Values estimated by a neural network for materials that may not exist:

[ML-DFT-r2SCAN] (110) cubic Li4MgZn3N4 surface in P-43m, No. 215, from the bulk band edges: VBM depth below vacuum = 3.9 eV
[ML-DFT-r2SCAN] (120) orthorhombic ZnGaON surface in Pmc21, No. 26, from the bulk band edges: VBM depth below vacuum = 5.9 eV
[ML-r2SCAN+U] (01-1) triclinic Ni3Fe4(PO4)6 surface in P-1, No. 2, from the bulk band edges: VBM depth below vacuum = 7.8 eV
[ML-DFT-r2SCAN] Y2TiO5 in Cmcm, (110) surface, from the bulk band edges: VBM depth below vacuum = 6.1 eV
[ML-DFT-HSE06] (010) Tutton salt Cs2Fe(SO4)2·6H2O surface, from the bulk band edges: VBM depth below vacuum = 5.0 eV
[ML-DFT-r2SCAN] (131) orthorhombic La3SbO7 surface in Cmcm, No. 63, from the bulk band edges: VBM depth below vacuum = 5.7 eV
[ML-DFT-HSE06] (11-20) rhombohedral Ca4MgTe5 surface in R-3m, No. 166, from the bulk band edges: VBM depth below vacuum = 4.9 eV
[ML-DFT-r2SCAN] (001) monoclinic Ba6Sr3Nb4Cr3Mo6O46 surface in C2/m, No. 12, from the bulk band edges: VBM depth below vacuum = 7.1 eV
[ML-r2SCAN+U] MgMnSi2O6 in C2/c, (001) surface, from the bulk band edges: VBM depth below vacuum = 5.8 eV
[ML-DFT-HSE06] (101) orthorhombic PO2 surface in Pnma, No. 62, from the bulk band edges: VBM depth below vacuum = 9.2 eV
[ML-DFT-r2SCAN] (10-1) monoclinic Ga2Ti4O9 surface in C2/c, No. 15, from the bulk band edges: VBM depth below vacuum = 4.8 eV
[ML-DFT-HSE06] (011) orthorhombic K2Pt3S4 surface in Fmmm, No. 69, from the bulk band edges: VBM depth below vacuum = 4.7 eV
[ML-DFT-HSE06] (001) tetragonal KReSe4 surface in I41/a, No. 88, from the bulk band edges: VBM depth below vacuum = 6.0 eV
[ML-DFT-r2SCAN] alumotantite (aluminum orthotantalate), (110) surface, from the bulk band edges: VBM depth below vacuum = 7.7 eV
[ML-DFT-r2SCAN] (110) orthorhombic RbGa3P6O20 surface in C2221, No. 20, from the bulk band edges: VBM depth below vacuum = 8.1 eV
[ML-DFT-HSE06] Na2MoO3S in C2/m, (100) surface, from the bulk band edges: VBM depth below vacuum = 5.9 eV
[ML-r2SCAN+rVV10] (102) monoclinic Mg2GdCl7 surface in P21/c, No. 14, from the bulk band edges: VBM depth below vacuum = 8.3 eV
[ML-DFT-HSE06] (110) tetragonal platinic oxide surface in P42/mnm, No. 136, from the bulk band edges: VBM depth below vacuum = 8.2 eV
[ML-r2SCAN+rVV10] SnSe in P63mc, (0001) surface, from the bulk band edges: VBM depth below vacuum = 4.0 eV
[ML-DFT-r2SCAN] (112) tetragonal Ba8AuP5 surface in I-4, No. 82, from the bulk band edges: VBM depth below vacuum = 2.6 eV
[ML-DFT-HSE06] (001) orthorhombic Ac4NiMn3O12 surface in P212121, No. 19, from the bulk band edges: VBM depth below vacuum = 4.6 eV
[ML-DFT-HSE06] (100) orthorhombic Cd2CaO3 surface in Imm2, No. 44, from the bulk band edges: VBM depth below vacuum = 5.8 eV
[ML-DFT-r2SCAN] CaZrO3 in Pnma, (100) surface, from the bulk band edges: VBM depth below vacuum = 6.7 eV
[ML-DFT-r2SCAN] (101) monoclinic Ba2BN2Br surface in P21/m, No. 11, from the bulk band edges: VBM depth below vacuum = 3.5 eV